{"formula": "MgB4O7", "sg": "Pmn21", "case": "neutral B vacancy, B-rich", "xc": "ML-r²SCAN", "formation energy [eV]": 9.73}
{"formula": "BaIrIn₄", "sg": "C2/m", "case": "V_In×, μ_In at the In-rich limit", "xc": "ML-r²SCAN", "formation energy [eV]": 1.26}
{"formula": "Ti2Ir2SnS", "sg": "I-42d", "case": "neutral S vacancy, S-rich", "xc": "ML-r2SCAN+rVV10", "formation energy [eV]": 4.12}
{"formula": "BeTi(TaO₄)₂", "sg": "I4̄", "case": "V_O×, μ_O at the O-rich limit", "xc": "ML-HSE06", "formation energy [eV]": 5.69}
{"formula": "K₃TaTeSe₃", "sg": "R3m", "case": "V_K×, μ_K at the K-rich limit", "xc": "ML-r²SCAN", "formation energy [eV]": 3.26}
{"formula": "YMn₂GeC", "sg": "Cmcm", "case": "V_Y×, μ_Y at the Y-rich limit", "xc": "ML-r²SCAN", "formation energy [eV]": 4.64}
{"formula": "AgPtTe₄", "sg": "P2/m", "case": "V_Ag×, μ_Ag at the Ag-rich limit", "xc": "ML-r2SCAN+rVV10", "formation energy [eV]": 0.63}
{"formula": "Y₃CrSiN₂", "sg": "Fd3̄m", "case": "V_Si×, μ_Si at the Si-rich limit", "xc": "ML-r²SCAN", "formation energy [eV]": 2.52}
{"formula": "CaHfNi3O9", "sg": "P-4", "case": "neutral O vacancy, O-rich", "xc": "ML-r²SCAN", "formation energy [eV]": 0.67}
{"formula": "Sr₃Ti₃O₆(BO₃)₂", "sg": "P6̄2m", "case": "V_Ti×, μ_Ti at the Ti-rich limit", "xc": "ML-r²SCAN", "formation energy [eV]": 13.96}
{"formula": "AcInO₃", "sg": "Pnma", "case": "V_In×, μ_In at the In-rich limit", "xc": "ML-r²SCAN", "formation energy [eV]": 8.38}
{"formula": "In₄GeSb₂Te", "sg": "Pm", "case": "V_In×, μ_In at the In-rich limit", "xc": "ML-r2SCAN+rVV10", "formation energy [eV]": 1.89}
{"formula": "Zr₄AuIn₃", "sg": "P4/mmm", "case": "V_Au×, μ_Au at the Au-rich limit", "xc": "ML-r²SCAN", "formation energy [eV]": 2.16}
{"formula": "CaYNiTaO₆", "sg": "Pc", "case": "V_Ta×, μ_Ta at the Ta-rich limit", "xc": "ML-r²SCAN", "formation energy [eV]": 15.18}
{"formula": "In₆Rh₅Ga", "sg": "Cm", "case": "V_Rh×, μ_Rh at the Rh-rich limit", "xc": "ML-r²SCAN", "formation energy [eV]": 0.81}
{"formula": "Ag2Au3Zn4", "sg": "C2/m", "case": "neutral Zn vacancy, Zn-rich", "xc": "ML-r²SCAN", "formation energy [eV]": 0.42}